Estimates, from a fitted model

For each compound: ML-estimated linear thermal expansion coefficient [10⁻⁶/K]; ML-estimated Debye temperature [kelvins]; ML-estimated thermal conductivity k [W/m·K]
Zr₃SnO₈ is 6.2 527 5.1
P₀.₉₉As₀.₀₁ is 9.0 302 20.8
Y₄Si₃O₁₂ is 5.0 545 4.83
PbZrF6 is 17.5 269 1.14
MnCa₆Ga₅Br₃O₁₃ is 9.6 358 2.70
Li₀.₁₇Co₀.₈₃ is 14.2 424 57
MgNiP₂S₇ is 13.7 266 3.46
Ca2Si2PbO8 (C2/c) is 8.8 445 2.19
TbFePO is 11.9 379 4.44
O₅Ta₅Tb₉ is 8.9 237 6.8
VBr₃O is 28.5 139 0.89
Ti₃In is 10.9 357 6.9
TaIn2 is 10.9 239 13.0
Fe₁.₅Ni₀.₅N₀.₆₅C₀.₂₇ is 10.2 403 9.1
Au₂CCl₉ is 31.1 119 1.01
Sr₀.₈₅Ca₀.₁₅O is 13.5 442 4.47
Y₂.₉₆Ca₀.₀₄GaO₆ is 10.3 489 4.16
Cd₀.₉Mg₀.₁ is 30.4 181 53
Tb1.8Y1.2Mo2 is 8.9 189 9.6
Li9Ge6N11 is 10.9 650 11.6
Al₆Si (R3̄m, rhombohedral) is 20.2 412 112
LiAlS₂ is 9.0 420 10.4
Ni₀.₆₈Nb₀.₃₂ is 9.5 404 51
Rb₂GaCl₅ is 35.1 159 0.81